Estimates for ideal, clean interfaces

estimated r2SCAN+rVV10 run on cubic Mo3Ge(100) on a cubic ScS(100) substrate finished: work of separation = 1.95 J m⁻²